Q: What does ML-r²SCAN give for tetragonal SnGeSb12P2 in P4/mmm?
A: The imaginary permittivity ε″ at 633 nm is 26.

Task: estimate the ML-r²SCAN result for hexagonal Hf3Mo3Ge2P in P-62m.
Answer: 633 nm reflectance 54 %

Task: estimate the ML-r²SCAN result for monoclinic Sc4Co2Ge5 in P2/m.
Answer: rms band velocity at the Fermi level 4.1 ×10⁵ m/s

Task: estimate the ML-HSE06 + spin-orbit coupling result for the AlxGa1−xP (x = 0.75)/aluminum arsenide interface, strained to AlP (001).
Answer: estimated E_g(first layer) 2.2 eV

Q: What does ML-r²SCAN give for tetragonal Hf2Ti4Tl2TeO16 in I-42m?
A: The c-axis hole mass m_h,c is 5 m0.

Task: estimate the ML-r2SCAN+rVV10 and r2SCAN result for orthorhombic MgCdTe2 in Amm2.
Answer: longitudinal g_max 43 mV m/N

Q: What does ML-HSE06 give for trigonal Ca2Bi2S5 in P-3m1?
A: The estimated electronic band gap E_g with SOC included is 1.2 eV.

Task: estimate the ML-r²SCAN result for tetragonal CaHfIr in P4/nmm.
Answer: mean acoustic wave velocity 1.6 km s⁻¹